Estimated by a model fitted to DFT

According to ML-HSE06, Pt migration by the interstitial mechanism in BeO (P63mc) (wurtzite, charge +2) has a migration barrier of 1.77 eV. According to estimated HSE06, the complex formed by a hydrogen interstitial and a lanthanum substitutional on zinc in zinc blende ZnS has a binding energy E_b for (La_Zn–H_i)× from La_Zn• + H_i′ (positive if bound) of 0.88 eV.